ML-r2SCAN with hybrid band edges gives amorphous Sc2Mg2O7 on GaAs (remark: a learned potential made the glass; this method failed a lab check) a conduction band offset (Sc2Mg2O7 relative to GaAs) of 2.1 eV.
ML-r2SCAN with hybrid band edges predicts that a Ta0.8Al0.2O2.3/single-layer WSe2 gate stack (remark: a learned potential made the glass; this method failed a lab check) has a conduction band offset (Ta0.8Al0.2O2.3 relative to WSe2) of 0.4 eV.
ML-r2SCAN with hybrid band edges gives amorphous Hf0.8Sc0.2O1.38N0.35 on 4H-SiC (remark: a learned potential made the glass; this method failed a lab check) a conduction band offset (Hf0.8Sc0.2O1.38N0.35 relative to 4H-SiC) of 0.3 eV.
ML-r2SCAN with hybrid band edges predicts that a Ge2Ta2O9/GaN gate stack (remark: a learned potential made the glass; this method failed a lab check) has a conduction band offset (Ge2Ta2O9 relative to GaN) of 1.5 eV.
ML-r2SCAN with hybrid band edges predicts that amorphous Al0.9Sc0.1O1.5 on GaN (remark: a learned potential made the glass; this method failed a lab check) has a conduction band offset (Al0.9Sc0.1O1.5 relative to GaN) of 2.5 eV.
ML-r2SCAN with hybrid band edges predicts that an In0.9Mg0.1O1.45/4H-SiC gate stack (remark: a learned potential made the glass; this method failed a lab check) has a conduction band offset (In0.9Mg0.1O1.45 relative to 4H-SiC) of -1.8 eV.
ML-r2SCAN with hybrid band edges predicts that a Ba0.9Al0.1O1.05/single-layer WSe2 gate stack (remark: a learned potential made the glass; this method failed a lab check) has a conduction band offset (Ba0.9Al0.1O1.05 relative to WSe2) of 2.4 eV.
ML-r2SCAN with hybrid band edges gives amorphous Ca0.7Ti0.3O1.3 on InP (remark: a learned potential made the glass; this method failed a lab check) a conduction band offset (Ca0.7Ti0.3O1.3 relative to InP) of 2.5 eV.
ML-r2SCAN with hybrid band edges gives a Sn0.9Ta0.1O2.05/single-layer WS2 gate stack (remark: a learned potential made the glass; this method failed a lab check) a conduction band offset (Sn0.9Ta0.1O2.05 relative to WS2) of -1.5 eV.
ML-r2SCAN with hybrid band edges predicts that amorphous Ge0.9Sc0.1O1.95 on 4H-SiC (remark: a learned potential made the glass; this method failed a lab check) has a conduction band offset (Ge0.9Sc0.1O1.95 relative to 4H-SiC) of 0.1 eV.
ML-r2SCAN with hybrid band edges gives a Sm0.9In0.1O1.5/4H-SiC gate stack (remark: a learned potential made the glass; this method failed a lab check; 4f levels left out) a conduction band offset (Sm0.9In0.1O1.5 relative to 4H-SiC) of -0.6 eV.
ML-r2SCAN with hybrid band edges predicts that a P0.7Al0.3O2.2/SiGe gate stack (remark: a learned potential made the glass; this method failed a lab check) has a conduction band offset (P0.7Al0.3O2.2 relative to SiGe) of 3.9 eV.